Ag1 O6 Sc1 Te1 [Pna2_1] | ML-r2SCAN+U and HSE06 | reflectivity below the band gap: 0.151
Cl2 Mg1 [Ibam] | ML-r2SCAN+rVV10 | transverse acoustic velocity: 1.92 km s⁻¹
Cs1 K1 S1 Se2 Si1 [C2/m] | ML-r2SCAN+rVV10 shifted to the HSE06 gap | ideal solar conversion efficiency of a 0.5 micron thick PV cell without phonon-assisted absorption: 0.3 %
Al2 O4 Sr1 [I422] | ML-r²SCAN | density of states effective mass for electrons: 0.43 m_e
O6 Sc2 Sn3 [C2/c] | ML-r2SCAN + SOC | valence-band spin splitting Δv: 0.00 meV
Ag3 As1 Mn1 Pd14 S20 [P-31c] | ML-r²SCAN | lattice vibrational free energy at 600 K: -132 meV per atom
As1 Mg1 Sb1 Sr2 [P2_1/m], (50-2) slab, from the bulk band edges | ML-r2SCAN+rVV10 | CBM depth below vacuum: 2.35 eV
Hg1 Pt3 [Pnma] | ML-r²SCAN | D(EF): 0.84 per eV per atom